| crystal | space group | functional | Re(ε) at 633 nm |
|---|---|---|---|
| Zn2Sc | I4/mmm | ML-r²SCAN | -2.6 |